Surrogate-model predictions

At the ML-r2SCAN+rVV10 level, 6H SiC(0001)A deposited on cubic MgRh2O4(111) shows an interfacial work of separation of 5.33 J m-2. According to ML-r2SCAN+rVV10, MAX-phase Ti2GaN(0001) deposited on kesterite-type Cu2ZnSnS4(001) (remark: this method failed a lab check: work of separation) has an interfacial work of separation of 3.88 J m-2. At the ML-r2SCAN+rVV10 level, rhombohedral CaPtF6(01-12) deposited on rhombohedral MgCN2(01-12) shows an interfacial work of separation of 0.57 J m-2. According to ML-r2SCAN+rVV10, Pm-3m YMg(111) on P-31m SrSb2O6(11-20) (remark: this method failed a lab check: work of separation) has an interfacial work of separation of 4.4 J m-2. At the ML-r2SCAN+rVV10 level, hexagonal NbSi2(0001) deposited on orthorhombic V2MoO8(010) (remark: this method failed a lab check: work of separation) shows an interfacial work of separation of 2.21 J m-2. According to ML-r2SCAN+rVV10, Ibam Ba2ZnAs2(010) on I4/mmm Na2HgO2(001) has an interfacial work of separation of 0.58 J m-2. At the ML-r2SCAN+rVV10 level, Mg(0001)/Si2N2O(110) (remark: this method failed its lab check) shows an interfacial work of separation of 1.61 J m-2. At the ML-r2SCAN+rVV10 level, AlB2-type ThNi2(10-11) deposited on fluorite-type DyH2(110) shows an interfacial work of separation of 1.96 J m-2.